Machine-learning estimates, not calculations

When P4132 Nb3Al2C(110) on Fd-3m Y2Ti2O7(110) is calculated with ML-estimated r²SCAN+rVV10 (remark: this method failed a lab check: work of separation), the work of separation per unit area is 1.79 J/m². We ran ML-estimated r²SCAN+rVV10 on Fd-3m Pd13Te3(100) on Fm-3m LaSe(100) and found that its work of separation per unit area is 2.39 J/m². We ran ML-estimated r²SCAN+rVV10 on the Ca₃SnO(100)/KPrTe₂(101̄4) interface and found that its work of separation per unit area is 0.9 J/m². When the ZrRh₃(110)/ZrW₂(100) interface is calculated with ML-estimated r²SCAN+rVV10, the work of separation per unit area is 5.52 J/m². We ran ML-estimated r²SCAN+rVV10 on Be(0001) on SiC(10−10) (4H structure) (remark: this method failed its lab check) and found that its interface separation energy is 2.69 J/m². When the tantalum nitride (101̄0) [P6̄2m]/potassium hexachlorostannate (111) interface is calculated with ML-estimated r²SCAN+rVV10 (remark: this method failed a lab check: work of separation), the work of separation per unit area is 2.02 J/m². We ran ML-estimated r²SCAN+rVV10 on the V₃Ge(111)/nickel disilicide (111) interface and found that its work of separation per unit area is 4.15 J/m². When the SiC₂N₄(110)/silver oxide (110) interface is calculated with ML-estimated r²SCAN+rVV10, the work of separation per unit area is 0.48 J/m². We ran ML-estimated r²SCAN+rVV10 on the Ru₅Si₃(110)/zirconium tritelluride (101̄) interface and found that its work of separation per unit area is 2.39 J/m². We ran ML-estimated r²SCAN+rVV10 on P63/mmc PtSn(10-10) on Pm-3m PrMg(100) and found that its work of separation per unit area is 2.63 J/m². We ran ML-estimated r²SCAN+rVV10 on the barium bismuthate (010)/titanium dioxide (110) [P4₂/mnm] interface and found that its work of separation per unit area is 1.09 J/m². We ran ML-estimated r²SCAN+rVV10 on the SnF₃(110)/zinc gallate (110) interface and found that its work of separation per unit area is 1.14 J/m². We ran ML-estimated r²SCAN+rVV10 on the copper zinc silicon sulfide (110)/Cu₂MgSiS₄(110) interface and found that its work of separation per unit area is 0.94 J/m². We ran ML-estimated r²SCAN+rVV10 on I4/mmm Pa(110) on Fd-3m LiGa(110) and found that its work of separation per unit area is 2.68 J/m². When the ZrRh₃(100)/copper dialuminide (211) interface is calculated with ML-estimated r²SCAN+rVV10, the work of separation per unit area is 5.09 J/m². When Fm-3m Pd(100) on P4/mbm Ta3B2(111) is calculated with ML-estimated r²SCAN+rVV10, the work of separation per unit area is 5.08 J/m². When the molybdenum diphosphide (111)/silver gallium telluride (101) interface is calculated with ML-estimated r²SCAN+rVV10 (remark: this method failed a lab check: work of separation), the work of separation per unit area is 0.89 J/m². We ran ML-estimated r²SCAN+rVV10 on the nickel carbide (101̄4)/V₃B₄(001) interface and found that its work of separation per unit area is 5.26 J/m². We ran ML-estimated r²SCAN+rVV10 on Im-3m Ta(100) on Fdd2 Ag2O3(010) (remark: this method failed a lab check: work of separation) and found that its work of separation per unit area is 9.74 J/m². When the Ti₃InN(100)/BaNb₄O₆(100) interface is calculated with ML-estimated r²SCAN+rVV10, the work of separation per unit area is 4.74 J/m². We ran ML-estimated r²SCAN+rVV10 on R-3m PtCoO2(01-12) on Fm-3m CaTe(100) (remark: this method failed a lab check: work of separation) and found that its work of separation per unit area is 1.09 J/m². We ran ML-estimated r²SCAN+rVV10 on I4/mmm MoSi2(101) on Fd-3m La2Hf2O7(110) (remark: this method failed a lab check: work of separation) and found that its work of separation per unit area is 0.97 J/m². We ran ML-estimated r²SCAN+rVV10 on the gallium arsenide (111)B/tungsten disulfide (0001) interface and found that its work of separation per unit area is 0.28 J/m². When the hexagonal molybdenum ditelluride (0001)/thallium bismuth sulfide (101̄1) interface is calculated with ML-estimated r²SCAN+rVV10, the work of separation per unit area is 0.28 J/m². We ran ML-estimated r²SCAN+rVV10 on the Nb₃Se₄(101̄0)/zinc selenide (110) interface (remark: this method failed a lab check: work of separation) and found that its work of separation per unit area is 0.8 J/m². When Pm-3m ErMg(100) on Cc Ga2Se3(010) is calculated with ML-estimated r²SCAN+rVV10 (remark: this method failed a lab check: work of separation), the work of separation per unit area is 2.54 J/m². When R-3c Ni3C(11-23) on Pm-3m RuAl(100) is calculated with ML-estimated r²SCAN+rVV10, the work of separation per unit area is 4.83 J/m². When the lead(110)/Ni₃Sn₄(100) interface is calculated with ML-estimated r²SCAN+rVV10, the work of separation per unit area is 2 J/m². We ran ML-estimated r²SCAN+rVV10 on P6/mmm ThNi2(0001) on Fd-3m SrPd2(111) and found that its work of separation per unit area is 2.57 J/m². When the AgScSe₂(101̄2)/SrCaSi(001) interface is calculated with ML-estimated r²SCAN+rVV10, the work of separation per unit area is 1.19 J/m². When Fm-3m Ni(110) on Pnnm PtGe2(110) is calculated with ML-estimated r²SCAN+rVV10, the work of separation per unit area is 3.48 J/m². When the yttrium monosilicide (001)/lanthanum dihydride (111) interface is calculated with ML-estimated r²SCAN+rVV10, the work of separation per unit area is 1.37 J/m².